Estimates, from a fitted model

SrHg2I2O2 is characterized by a room-temperature ML-estimated longitudinal sound velocity of 2600 m/s.